Estimated by a model fitted to DFT

Pm-3m ScPd3(110)/F-43m BP(110) interface
functional: ML-r²SCAN+rVV10
remark: this method failed a lab check: work of separation
work of separation: 2.67 J/m²

Co(0001) on HfSi(210) (FeB structure)
functional: ML-r²SCAN+rVV10
remark: this method has passed no lab check, and failed one on pairs that react
work of separation: 3.79 J/m²

P63/mmc Nb2GaC(0001)/Fd-3m LiGa(111) interface
functional: ML-r²SCAN+rVV10
work of separation: 2.28 J/m²

R-3m Ba3As2O8(01-12)/R-3m Sr3V2O8(01-12) interface
functional: ML-r²SCAN+rVV10
work of separation: 1.75 J/m²

Pm-3m BaMoO3(100) on Pa-3 ZnSe2(100)
functional: ML-r²SCAN+rVV10
remark: this method failed a lab check: work of separation
work of separation: 1.13 J/m²

P4/mbm Nb3B2(100)/C2/m CuAl(11-2) interface
functional: ML-r²SCAN+rVV10
work of separation: 4.11 J/m²

R-3m Bi(01-12)/P6/mmm ScB2(10-11) interface
functional: ML-r²SCAN+rVV10
work of separation: 1.64 J/m²

C2/m Al2O3(100)/P312 SrGeTeO6(11-20) interface
functional: ML-r²SCAN+rVV10
work of separation: 1.51 J/m²

R-3m Ti5Al2C3(0001)/P21 Te2O5(001) interface
functional: ML-r²SCAN+rVV10
remark: this method failed a lab check: work of separation
work of separation: 3.94 J/m²

Fm-3m Ni(100) on P6/mmm YSi2(11-20)
functional: ML-r²SCAN+rVV10
work of separation: 3.79 J/m²

P63/mmc Ti3AlC2(0001)/P63/mmc Re(0001) interface
functional: ML-r²SCAN+rVV10
work of separation: 5.16 J/m²

Fm-3m NaCl(100)/Fm-3m NaF(100) interface
functional: ML-r²SCAN+rVV10
work of separation: 0.24 J/m²

Pm-3m Ti3InN(110)/Pnma LaLuO3(100) interface
functional: ML-r²SCAN+rVV10
remark: this method failed a lab check: work of separation
work of separation: 2.52 J/m²

Cmcm BaPd(010) on Pnma CaTiO3(001)
functional: ML-r²SCAN+rVV10
remark: this method failed a lab check: work of separation
work of separation: 0.8 J/m²

Fm-3m AcH2(111)/R-3m PdCoO2(01-12) interface
functional: ML-r²SCAN+rVV10
work of separation: 2.54 J/m²

Ia-3 AgSbF6(110)/F-43m CdTe(110) interface
functional: ML-r²SCAN+rVV10
work of separation: 0.58 J/m²

Cmcm NbB(010)/P-3m1 SrMg2Sb2(0001) interface
functional: ML-r²SCAN+rVV10
remark: this method failed a lab check: work of separation
work of separation: 2.03 J/m²

Fd-3m NdPt2(100) on P42/mmc PtS(101)
functional: ML-r²SCAN+rVV10
remark: this method failed a lab check: work of separation
work of separation: 2.37 J/m²

Pm-3m YAg(110)/Cmcm MgTi2O5(001) interface
functional: ML-r²SCAN+rVV10
remark: this method failed a lab check: work of separation
work of separation: 2.25 J/m²

I4/m Ti5Se4(110)/Fm-3m ThSe(100) interface
functional: ML-r²SCAN+rVV10
work of separation: 0.9 J/m²

Fm-3m Rh2P(110) on R-3m YOF(0001)
functional: ML-r²SCAN+rVV10
remark: this method failed a lab check: work of separation
work of separation: 0.39 J/m²

C2/m CuAl(11-2)/Pm-3m VTc(100) interface
functional: ML-r²SCAN+rVV10
work of separation: 4.32 J/m²

Pnma ZrGe(110)/Pm-3m YPt3(100) interface
functional: ML-r²SCAN+rVV10
work of separation: 3.83 J/m²

Pnma CoB(001)/Fm-3m SrO(100) interface
functional: ML-r²SCAN+rVV10
remark: this method failed a lab check: work of separation
work of separation: 1.11 J/m²

I-4 Ni3P(101)/Im-3m Mo(110) interface
functional: ML-r²SCAN+rVV10
work of separation: 4.46 J/m²

P-31c Ti6O(0001)/Fm-3m Co(111) interface
functional: ML-r²SCAN+rVV10
work of separation: 5.24 J/m²

P213 CoSi(111)/F-43m BP(111)A interface
functional: ML-r²SCAN+rVV10
remark: this method failed a lab check: work of separation
work of separation: 3.42 J/m²

Fm-3m Ni(100) on R3m InSe(0001)
functional: ML-r²SCAN+rVV10
remark: this method failed a lab check: work of separation
work of separation: 1.23 J/m²

Pm-3m ErMg(111)/I4/mmm OsAl2(101) interface
functional: ML-r²SCAN+rVV10
remark: this method failed a lab check: work of separation
work of separation: 3.22 J/m²

P6422 TaSi2(10-11) on I4/mmm TiGa3(101)
functional: ML-r²SCAN+rVV10
work of separation: 2.98 J/m²

P42/mnm RuO2(100)/P4/mmm FePt(001) interface
functional: ML-r²SCAN+rVV10
work of separation: 3.33 J/m²

P4/nmm TaMoN(001) on P4/nmm BiOF(001)
functional: ML-r²SCAN+rVV10
remark: this method failed a lab check: work of separation
work of separation: 1.03 J/m²